At the ML-r2SCAN+SOC level, Cs2Th(AlO3)2 (space group P42/mmc, no. 131) shows a conduction spin splitting of 0.0 meV.

According to ML-r2SCAN+SOC, B19H17ClO2 (space group P-1, no. 2) has a conduction spin splitting of 0.0 meV.

At the ML-r2SCAN+SOC level, Ba2HOBr (space group P3m1, no. 156) shows a conduction spin splitting of 0.0 meV.

According to ML-r2SCAN+SOC, Cs3K5Rb2N10O30 (space group R3m) has a conduction spin splitting of 0.0 meV.

At the ML-r2SCAN+SOC level, K4Li2TaAsO8 (space group P321) shows a conduction spin splitting of 0.0 meV.

At the ML-r2SCAN+SOC level, BaCa2PbI8 (space group Pmmm) shows a conduction spin splitting of 0.0 meV.

According to ML-r2SCAN+SOC, K3Sb13S21 (space group Cm, no. 8) has a conduction spin splitting of 20.2 meV.

At the ML-r2SCAN+SOC level, Sr3Al2O5F2 (space group R3m) shows a conduction spin splitting of 0.0 meV.